Estimated by a model fitted to DFT

With ML-estimated DFT-HSE06, we obtain for the Co–Fe complex (Co_{i}–Fe_{i}) in ZB GaAs (remark: shallow levels aren't counted) an ε(+/2+) − Ev of 0.4 eV.
With ML-DFT-HSE06, we obtain for the W–H complex (W_{Y}–H_{i}) in cubic Y2O3 a pair binding energy (W_{Y}^{+} + H_{i}^{+} ⇌ (W_{Y}–H_{i})^{2+}, isolated defects minus complex) of 0.37 eV.
Calculations on the N–Zr complex (N_{O}–Zr_{Si}) in ZrSiO4 [I41/amd] with ML-predicted DFT-HSE06 yield a pair binding energy (N_{O}^{-} + Zr_{Si}^{0} ⇌ (N_{O}–Zr_{Si})^{-}, isolated defects minus complex) of -0.09 eV.
With ML-predicted DFT-HSE06, we obtain for the Ga–Mg complex (Ga_{Si}–Mg_{Si}) in beta-Si3N4 (remark: shallow levels aren't counted) an ε(3-/2-) − Ev of 2.47 eV.
Calculations on As on Ga's site next to interstitial vanadium (V, which isn't a vacancy) in wurtzite GaN [P63mc] with estimated DFT-HSE06 yield a pair binding energy (Fermi level at the conduction band minimum, isolated defects minus complex) of 1.41 eV.
Calculations on the Lu–O complex (Lu_{Si}–O_{C}) in 4H-SiC [P63mc] with estimated DFT-HSE06 yield a pair binding energy (Fermi level at the valence band maximum, isolated defects minus complex) of 1.74 eV.
With ML-predicted DFT-HSE06, we obtain for the In–Na complex (In_{Hf}–Na_{i}) in baddeleyite-type HfO2 a pair binding energy (In_{Hf}^{-} + Na_{i}^{+} ⇌ (In_{Hf}–Na_{i})^{0}, isolated defects minus complex) of 0.51 eV.
With ML-DFT-HSE06, we obtain for Fe on Al's site next to Mn on Al's site in wurtzite AlN [P63mc] a pair binding energy (Fe_{Al}^{0} + Mn_{Al}^{+} ⇌ (Fe_{Al}–Mn_{Al})^{+}, isolated defects minus complex) of 0.22 eV.
With ML-DFT-HSE06, we obtain for the C–Si complex (C_{O}–Si_{Al}) in theta-Al2O3 a pair binding energy (C_{O}^{2+} + Si_{Al}^{+} ⇌ (C_{O}–Si_{Al})^{3+}, isolated defects minus complex) of -0.8 eV.
With ML-estimated DFT-HSE06, we obtain for the Cl–Si complex (Cl_{O}–Si_{Sn}) in alpha-SnO [P4/nmm] a pair binding energy (Cl_{O}^{+} + Si_{Sn}^{0} ⇌ (Cl_{O}–Si_{Sn})^{+}, isolated defects minus complex) of 0.14 eV.
With ML-DFT-r2SCAN, we obtain for Si migration by the interstitial mechanism in BAs [F-43m] (zinc-blende, charge +2) a migration barrier of 1.49 eV.
With estimated DFT-HSE06, we obtain for the Mo–Y complex (Mo_{Zr}–Y_{Zr}) in monoclinic ZrO2 [P21/c] a pair binding energy (Mo_{Zr}^{0} + Y_{Zr}^{-} ⇌ (Mo_{Zr}–Y_{Zr})^{-}, isolated defects minus complex) of 0.09 eV.
Calculations on the Li–O complex (Li_{i}–O_{i}) in MgO [Fm-3m] with ML-estimated DFT-HSE06 yield a pair binding energy (neutral pair from neutral constituents, isolated defects minus complex) of 2.33 eV.
Calculations on diffusion of C-site Ti via C vacancies in C [Fd-3m] (diamond-cubic, neutral) with surrogate DFT-HSE06 yield a migration barrier of 8.53 eV.
Calculations on interstitial As diffusion in In2O3 [Ia-3] (bixbyite, +1 charge state) with ML-predicted DFT-HSE06 yield a migration barrier of 1.23 eV.
Calculations on the Y–Zr complex (Y_{Zr}–Zr_{O}) in ordered Hf0.5Zr0.5O2 [Pc] (atomically ordered alloy) with ML-DFT-HSE06 yield a pair binding energy (neutral pair from neutral constituents, isolated defects minus complex) of 3.62 eV.
Calculations on the Li–Sn complex (Li_{Zn}–Sn_{Zn}) in ZnGaInO4 [P2/m] (atomically ordered alloy) with ML-estimated DFT-HSE06 yield a pair binding energy (Fermi level at the valence band maximum, isolated defects minus complex) of 0.06 eV.
With ML-predicted DFT-HSE06, we obtain for the Fe–Ni complex (Fe_{i}–Ni_{i}) in A-type La2O3 a pair binding energy (Fe_{i}^{2+} + Ni_{i}^{2+} ⇌ (Fe_{i}–Ni_{i})^{4+}, isolated defects minus complex) of -0.27 eV.
With estimated DFT-HSE06, we obtain for Sn on Si's site next to interstitial Fe in α-quartz SiO2 [P3221] a pair binding energy (Fermi level at the valence band maximum, isolated defects minus complex) of 0.35 eV.
Calculations on interstitial Ti diffusion in HfSiO4 [I41/amd] (zircon-type, +1 charge state) with estimated DFT-r2SCAN yield a migration barrier of 0.7 eV.
With ML-estimated DFT-HSE06, we obtain for Na on Ge's site next to interstitial K in alpha-quartz GeO2 [P3121] (remark: shallow levels aren't counted) an ε(2-/-) − Ev of 2.62 eV.
With estimated DFT-HSE06, we obtain for the Li–H complex (Li_{W}–H_{i}) in tungstenite (WS2) [P63/mmc] a pair binding energy (Fermi level at the valence band maximum, isolated defects minus complex) of 1.43 eV.
With ML-DFT-HSE06, we obtain for a vacancy of Sc next to interstitial Fe in cubic Sc2O3 [Ia-3] a pair binding energy (V_{Sc}^{0} + Fe_{i}^{2+} ⇌ (V_{Sc}–Fe_{i})^{2+}, isolated defects minus complex) of 2.79 eV.
With estimated DFT-HSE06, we obtain for the Nb–Y complex (Nb_{Ga}–Y_{Ga}) in β-Ga2O3 a pair binding energy (Nb_{Ga}^{+} + Y_{Ga}^{0} ⇌ (Nb_{Ga}–Y_{Ga})^{+}, isolated defects minus complex) of 0.1 eV.
Calculations on interstitial C diffusion in YOF [R-3m] (rhombohedral, neutral) with surrogate DFT-HSE06 yield a migration barrier of 1.66 eV.
With ML-estimated DFT-HSE06, we obtain for the K–Mn complex (K_{i}–Mn_{i}) in wurtzite ZnO a pair binding energy (K_{i}^{+} + Mn_{i}^{0} ⇌ (K_{i}–Mn_{i})^{+}, isolated defects minus complex) of 0.19 eV.
With estimated DFT-HSE06, we obtain for interstitial Pd diffusion in CdTe [F-43m] (zinc-blende, +2 charge state) a migration barrier of 0.58 eV.
With estimated DFT-HSE06, we obtain for the Cu–Ni complex (Cu_{i}–Ni_{i}) in c-Si (remark: shallow levels aren't counted) an ε(0/+) − Ev of 0.97 eV.
Calculations on the Te–Cr complex (Te_{As}–Cr_{i}) in CuAu-I ordered In0.5Ga0.5As (atomically ordered alloy) with ML-DFT-HSE06 yield a pair binding energy (neutral pair from neutral constituents, isolated defects minus complex) of -0.2 eV.
Calculations on Sn on Ge's site next to interstitial C in diamond-cubic Ge [Fd-3m] with ML-DFT-HSE06 (remark: shallow levels aren't counted) yield an Ec − ε(-/0) of 0.03 eV.
Calculations on the Cl–Ga complex (Cl_{O}–Ga_{Sn}) in rutile SnO2 with ML-estimated DFT-HSE06 (remark: shallow levels aren't counted) yield an ε(0/+) − Ev of 0.62 eV.
With ML-estimated DFT-HSE06, we obtain for the N–Zn complex (N_{Sb}–Zn_{Ga}) in zinc-blende GaSb a pair binding energy (Fermi level at the conduction band minimum, isolated defects minus complex) of 0.26 eV.